1. InPt on amorphous SiO2: ML-DFT (r2SCAN) (remark: a learned potential made the glass; this method failed a lab check) effective gate work function φ_m,eff 4.03 eV
2. TiO2-terminated SrTiO₃(001) (cubic perovskite structure)/Co(0001) interface: ML-r2SCAN+rVV10 (remark: this method failed a lab check) work of separation W_sep 1.51 J/m^2
3. La2ScAlS6 (space group P21/c), at 300 K: ML-DFT (r2SCAN) k_L (no isotope scattering) 2.27 W/m-K
4. Mg7Co3I2O15 (space group P-421m), (001) surface, from the bulk band edges: ML-r2SCAN+U ionization potential (IP) 5.55 eV
5. BaAg₂ZnF₈ (space group P1̄): ML-r2SCAN and HSE06 low-frequency dielectric constant 8.3
6. largely disordered Pb3Zr on amorphous ZrO2: ML-DFT (r2SCAN) (remark: a learned potential made the glass) work per unit area to separate the interface without relaxation 1.40 J/m^2
7. NiCoV₄O₁₂ (space group P1): ML-r2SCAN+U (remark: without LO-TO splitting) top zone-centre optical mode 985 cm-1
8. Lu₄NbAg₃Te₄S₆ (space group P1̄), Ag self-interstitial: ML-r2SCAN+rVV10 with HSE06 band edges (remark: further charges may be stable) trap level E_t − E_v (+/0) 0.65 eV
9. KPuO(AsO₄) (space group P4₃22): ML-r2SCAN+U modulus of rigidity 32.5 GPa
10. Y₄Fe₈Mo₂PdPt₈ (space group P4/nmm): ML-DFT (r2SCAN) plasma frequency 2.70 eV
11. In0.125Ga0.875N/In0.0625Al0.1875Ga0.75N on GaN(0001): ML-HSE06 + SOC (remark: this method failed a lab check) band offset VBM(In₀.₁₂₅Ga₀.₈₇₅N) − VBM(In₀.₀₆₂₅Al₀.₁₈₇₅Ga₀.₇₅N) 0.21 eV
12. Zn2TeSe (space group P-4m2), Li on Zn's site: ML-DD-RSH-CAM (remark: further charges may be stable) trap level E_t − E_v (0/-) 0.05 eV
13. TlBe2MoF8 (space group R-3): ML-r2SCAN+U effective mass (holes) 20.7 m_0
14. Bi₂OS₂(0 1 0) (space group Cmc2₁), from the bulk band edges: ML-hybrid DFT (HSE06) ionization potential (IP) 5.55 eV
15. Cd₂MgO₃ (space group P3̄m1), Mg self-interstitial: an ML model of the study of a defect (r2SCAN, against HSE06's band edges, with one trapped carrier's self-interaction removed) (remark: further charges may be stable) ΔH_f of the defect at E_F = E_VBM + E_g/2 in its most favorable growth limit 1.19 eV
16. amorphous K₁₄Se₁₀S₇₆ (at.%): ML-hybrid DFT (HSE06) (remark: a learned potential made the glass) predicted bandgap energy with band tails omitted 2.87 eV
17. ScSn₂(0 2 1) (space group Cmcm): ML-DFT (r2SCAN) work function 4.37 eV
18. Mg₂Ti₆Ba(0 0 1) (space group I4/mmm): ML-r2SCAN+rVV10 work function 2.44 eV
19. Li₂Nd₂Ge₃WO₁₃ (space group Pmm2): ML-DFT (r2SCAN) low-frequency dielectric constant 14.7
20. amorphous (SiO₂)₀.₆₉(CaO)₀.₁₅(ZrO₂)₀.₁₂(ZnO)₀.₀₄: ML-r2SCAN with HSE06's shift (remark: a learned potential made the glass; this method failed a lab check) predicted E_g (Tauc) 5.99 eV
21. AmV₂O₂(1 0 5) (space group I4/mmm): ML-DFT (r2SCAN) work function 3.02 eV
22. Hg2In4O2S5Cl2 (space group P-1): ML-hybrid DFT (HSE06) predicted E_g 2.19 eV
23. Eu₃PS₆ (space group Pmn2₁): ML-DFT (r2SCAN) high-frequency dielectric constant ε_∞ (r2SCAN) 5.99
24. SrC6O2Br4 (space group P21/c): ML-r2SCAN+rVV10 compression modulus 18.8 GPa
25. Mg₂SiTe₄(1 0 3) (space group I4̄): ML-DFT (r2SCAN) surface energy γ 0.43 J/m^2
26. MnTi₃O₇ (space group R3): ML-r2SCANh low-frequency dielectric constant 35.2
27. AgZn₄Sb₃O₁₂ (space group R3): ML-hybrid DFT (HSE06) electronic contribution to the dielectric constant 3.93
28. two-layer CaHgP₂S₆ slab: ML-r2SCAN+rVV10 (remark: this method failed a lab check) ideal work of separation 0.241 J/m^2
29. Cs₂BaBi₃O₉(1 0 0) (space group P4/nmm): ML-DFT (r2SCAN) work function 4.94 eV
30. crystalline AlV on HfO₂, with 7 interfacial O atoms per nm²: ML-DFT (r2SCAN) (remark: a learned potential made the glass) work per unit area to separate the interface without relaxation 2.64 J/m^2
31. HgSn₂As₂ (space group R3̄m): ML-r2SCAN+rVV10 plasma frequency 5.27 eV
32. CdSnSbP (space group Cc), C substitutional on P, in the growth regime where the defect forms most readily: ML-r2SCAN+rVV10 with HSE06 band edges (remark: further charges may be stable) formation energy (E_F = E_g/2) 2.70 eV